Crystal & Space group & Functional & Heat of formation [eV atom⁻¹] \\
\hline
monoclinic Ag$_{8}$AuAl$_{2}$ & #12 & ML-r2SCAN & -0.03 \\